Neural-network predictions (not calculations).

Calculations on PbZr0.25Hf0.75O3/LaScO3, coherently strained to (001)-oriented KTaO3 with an ML model of a dielectric-dependent hybrid with spin–orbit coupling (remark: this method failed a lab check) yield an electron barrier from the first layer into the second of 2.4 eV.

Calculations on Al3Fe2Tc3Ir (space group P3m1) with ML-r²SCAN yield a resistivity at 300 K of 51 μΩ cm.